Approximate values: calculated results with some random noise added.

In the approximate r²SCAN description of Hf3Si on amorphous ZrO2 (remark: a learned potential made the glass), the unrelaxed work of separation is about 3.76 J/m².
The approximate r2SCAN+rVV10 with HSE06 band edges functional places the hole barrier from the lower sheet into the upper for 1L-SnO/1L-HfS2 (remark: this method failed a lab check: barrier for holes) at -0.3 eV.
The predicted transition level below conduction band (+4/+3) for N substituting for O complexed with La substituting for Zr in monoclinic zirconium dioxide (remark: the host may rearrange around La_Zr–N_O(+4)), using approximate HSE06, is 4.16 eV.
Approximate HSE06 | migration of the O(C)–v(C) pair in 4H-silicon carbide (No. 186, q=0) | top of the highest hop in which the guest moves | about 2.84 eV
Note that the approximate HSE06 binding energy (positive if they attract) (Fermi level at the host's own trapped hole's level) for Ba on Hf's site next to Nb on Hf's site in monoclinic HfO2 (P21/c) (remark: the host may rearrange around Ba_Hf–Nb_Hf(+2); a lower state of Ba_Hf–Nb_Hf(+2) may be missing; the host may rearrange around Ba_Hf(+1); a lower state of Ba_Hf(+1) may be missing) is about 0.05 eV.
In the approximate HSE06 description of La on Hf's site next to N on O's site in monoclinic HfO2 (P21/c) (remark: La_Hf–N_O(+1) has rearranged away from the named sites; the host may rearrange around La_Hf–N_O(+1); La_Hf–N_O(0) has rearranged away from the named sites; the host may rearrange around La_Hf–N_O(0)), the transition level above valence band (+1/0) is about 2.07 eV.
For a system consisting of the CaS (100) [Fm-3m]/FeGa3 (001) [P42/mnm] interface, the approximate r2SCAN+rVV10 with HSE06 band edges conduction offset (film less substrate) is 1.03 eV.
For the segregation energy per defect for a Σ19(116) grain boundary in W with Cl in hole 1 and Cl in hole 2 and its tight atom taken out, the approximate r2SCAN (VASP, on a learned potential's structure, coarse mesh) value is -3.4 eV.
What does approximate r²SCAN give for the transition level above valence band (+1/-1) of interstitial H complexed with Sn substituting for Ge in zinc-blende Si0.5Ge0.5 (No. 216, an ordered alloy) (remark: Sn_Ge–H_i(+1) can rearrange into a lower defect)? -0.2 eV.
When interstitial H complexed with F substituting for O in c-indium(III) oxide is treated with approximate HSE06, the binding energy (positive if they attract) (between neutral defects) is about -0.46 eV.
